# Machine-learning estimates for materials that may not exist (not first-principles results)

Formula; Symmetry; Method; Estimated band-gap energy [eV]
SrCuScTeS2; P21; ML-r2SCANh; 1.4